# Predictions of a model fitted to DFT

At the ML-DFT-r2SCAN level, IrRhLa₂Ge₄ (space group Amm2) shows an unscreened free-electron (Drude) plasma energy of 4.39 eV.
At the ML-DFT-r2SCAN level, Pd₆Sn₄Cu₅In₂Zn (space group P4/mmm) shows an unscreened free-electron (Drude) plasma energy of 6.51 eV.
At the ML-DFT-r2SCAN level, La₁₅Cu₄Ge₃Rh₈ (space group I2₁2₁2₁) shows an unscreened free-electron (Drude) plasma energy of 1.70 eV.
According to ML-DFT-r2SCAN, Zn₃AuY₂As₄ (space group P2₁2₁2₁) has an unscreened free-electron (Drude) plasma energy of 2.57 eV.
At the ML-DFT-r2SCAN level, Si2Ir3Al (space group P21/m) shows an unscreened free-electron (Drude) plasma energy of 4.26 eV.
According to ML-DFT-r2SCAN, AlMn₂Ca₂ (space group P4/mbm) has an unscreened free-electron (Drude) plasma energy of 3.05 eV.
At the ML-r2SCAN+rVV10 level, BiSc₂Sb (space group I4₁/amd) shows an unscreened free-electron (Drude) plasma energy of 2.41 eV.
According to ML-DFT-r2SCAN, Ga₄Cu₆Ca (space group P6̄m2) has an unscreened free-electron (Drude) plasma energy of 6.02 eV.
According to ML-DFT-r2SCAN, PdBGd₄ (space group I4₁/amd) has an unscreened free-electron (Drude) plasma energy of 2.23 eV.
At the ML-r2SCAN+rVV10 level, Ag₃NaCl₆ (space group Cmmm) shows an unscreened free-electron (Drude) plasma energy of 1.74 eV.
According to ML-DFT-r2SCAN, Sr2ScTe8 (space group R-3m) has an unscreened free-electron (Drude) plasma energy of 3.90 eV.
At the ML-DFT-r2SCAN level, Mg2AuSn2 (space group C2/m) shows an unscreened free-electron (Drude) plasma energy of 5.44 eV.
At the ML-DFT-r2SCAN level, SnSc₈Se₄S₃ (space group R3̄m) shows an unscreened free-electron (Drude) plasma energy of 3.34 eV.
According to ML-DFT-r2SCAN, NdPtSb (space group P63mc) has an unscreened free-electron (Drude) plasma energy of 2.24 eV.
According to ML-DFT-r2SCAN, IrCuMg₁₁Sr (space group Imm2) has an unscreened free-electron (Drude) plasma energy of 4.08 eV.
At the ML-DFT-r2SCAN level, B₈In₂Al (space group Immm) shows an unscreened free-electron (Drude) plasma energy of 4.84 eV.
At the ML-DFT-r2SCAN level, CuNi₄O₃ (space group P6̄m2) shows an unscreened free-electron (Drude) plasma energy of 2.61 eV.
At the ML-DFT-r2SCAN level, Bi₂Zn₃As (space group Cmc2₁) shows an unscreened free-electron (Drude) plasma energy of 3.31 eV.
At the ML-DFT-r2SCAN level, pyrite-type osmium dioxide shows an unscreened free-electron (Drude) plasma energy of 3.40 eV.
According to ML-DFT-r2SCAN, AlOs₅Sc₂Si₂ (space group P4/mbm) has an unscreened free-electron (Drude) plasma energy of 3.67 eV.
According to ML-DFT-r2SCAN, AlSnAu₂Ba (space group I4̄m2) has an unscreened free-electron (Drude) plasma energy of 5.11 eV.
According to ML-DFT-r2SCAN, BiInIr₆ (space group P4/mmm) has an unscreened free-electron (Drude) plasma energy of 3.32 eV.
At the ML-DFT-r2SCAN level, Ag2PdSn6 (space group P-3m1) shows an unscreened free-electron (Drude) plasma energy of 6.02 eV.
According to ML-DFT-r2SCAN, Ru₂YbGe₂ (space group I4/mmm) has an unscreened free-electron (Drude) plasma energy of 3.00 eV.